Approximate values from a learned model for real and hypothetical materials (not simulated directly).

| Compound | Symmetry | Functional | Result |
|---|---|---|---|
| LaNiPdAl5 | Imm2 | ML-DFT (r2SCAN) | plasma frequency ω_p 4.8 eV |
| Fe2RhGa | I4/mmm | ML-DFT (r2SCAN) | plasma frequency ω_p 5.6 eV |
| Ca3Rh3Zn | Cmcm | ML-DFT (r2SCAN) | plasma frequency ω_p 3.0 eV |
| ordered Hf0.5Zr0.5Zn2 | Immm | ML-DFT (r2SCAN) | plasma frequency ω_p 4.2 eV |
| CaBi2As2 | R-3m | ML-r²SCAN+rVV10 | plasma frequency ω_p 3.6 eV |
| Fe2YSi | Cm | ML-DFT (r2SCAN) | plasma frequency ω_p 2.3 eV |
| BeCo5Sc6 | Immm | ML-DFT (r2SCAN) | plasma frequency ω_p 3.6 eV |
| Ag5Zr | C2/m | ML-DFT (r2SCAN) | plasma frequency ω_p 4.5 eV |
| Sr4Zn3In | Pmm2 | ML-DFT (r2SCAN) | plasma frequency ω_p 3.2 eV |
| LaIn9Ag2 | I41/amd | ML-DFT (r2SCAN) | plasma frequency ω_p 4.1 eV |
| Ca3Zn9Ga2 | Immm | ML-DFT (r2SCAN) | plasma frequency ω_p 4.8 eV |
| Co2NbTe3 | P21/m | ML-r²SCAN+rVV10 | plasma frequency ω_p 1.3 eV |
| MnMg6Zr4 | P-6m2 | ML-DFT (r2SCAN) | plasma frequency ω_p 2.4 eV |
| LaIrWSi2 | I-4m2 | ML-DFT (r2SCAN) | plasma frequency ω_p 3.0 eV |
| MnRu2Al3 | P4/mmm | ML-DFT (r2SCAN) | plasma frequency ω_p 4.1 eV |
| SrCaMgPd6 | P-6m2 | ML-DFT (r2SCAN) | plasma frequency ω_p 3.3 eV |
| MoAu4Pd2 | I4/mmm | ML-DFT (r2SCAN) | plasma frequency ω_p 4.6 eV |
| La2Fe9Al | Cmmm | ML-DFT (r2SCAN) | plasma frequency ω_p 2.9 eV |
| YMg4Sn6Rh12 | P-3m1 | ML-DFT (r2SCAN) | plasma frequency ω_p 3.6 eV |
| YLaMg2Au4 | R-3m | ML-DFT (r2SCAN) | plasma frequency ω_p 4.7 eV |
| DyMnSi5 | P4/mmm | ML-DFT (r2SCAN) | plasma frequency ω_p 3.0 eV |
| Sc3ZrRu2 | P4/mmm | ML-DFT (r2SCAN) | plasma frequency ω_p 4.4 eV |
| Ba2Ti2O5 | Cm | ML-DFT (r2SCAN) | plasma frequency ω_p 0.9 eV |
| La2Cu3Al5 | P63/mmc | ML-DFT (r2SCAN) | plasma frequency ω_p 3.2 eV |
| Y3ScNi6 | Pmm2 | ML-DFT (r2SCAN) | plasma frequency ω_p 2.9 eV |
| SrCu4Ag8 | I4/mmm | ML-DFT (r2SCAN) | plasma frequency ω_p 5.9 eV |
| CeGa4Ge2BIr4 | P6/mmm | ML-DFT (r2SCAN) | plasma frequency ω_p 3.4 eV |
| CaPdZn | Pnma | ML-DFT (r2SCAN) | plasma frequency ω_p 4.8 eV |
| MoNiB | Pnma | ML-r²SCAN, from the Fermi surface | mean plasma frequency 3.1 eV |
| Ba3ZrInIr3 | I4/mmm | ML-DFT (r2SCAN) | plasma frequency ω_p 2.6 eV |
| Fe3Be | P4/mmm | ML-DFT (r2SCAN) | plasma frequency ω_p 5.8 eV |
| Pd8Zn2Se | C2/m | ML-DFT (r2SCAN) | plasma frequency ω_p 3.5 eV |